Approximate values from a learned model for known or invented materials (not simulated directly).

- orthorhombic Ac4N2Te3 [Pnma]: ML-r2SCAN+rVV10 Debye temperature θ_D from the average phonon frequency 299 K